# Approximate values from a learned model for materials that may not exist

ML-r²SCAN run on Ca5Lu2O8 (Immm), (105) surface finished: ionization energy = 4.25 eV
ML-r²SCAN run on Al₃PtTi₃Si₂ (P-62m, no. 189) finished: formation energy = -0.71 eV per atom
ML-r2SCAN+rVV10 with HSE06 band edges run on I4/mmm Bi2O2Te(103) on P42/mnm MnF2(110) finished: valence offset (film less substrate) = 1.84 eV
ML-GGA-PBEsol run on HfMg₂Sc (P4mm, no. 99) finished: phonon-limited resistivity at 300 K = 29.9 μΩ cm
ML-r²SCAN run on NbC/AlAs (001) finished: interface energy = 1.06 J/m²
ML-r²SCAN run on Ta6Mn7 (R-3m) finished: formation energy = -0.06 eV per atom
ML-HSE run on C₁₀H₁₂AgN₅O₃ (C2/c, no. 15) finished: electronic permittivity = 2.85
an ML model of the study of a defect (r2SCAN+rVV10, against HSE06's band edges) run on NiRb₂Se₂ (P-3m1, no. 164), Se monovacancy (V_Se) (remark: further charges may be stable) finished: defect's formation energy in mid-gap, under the growth that favours it = 1.55 eV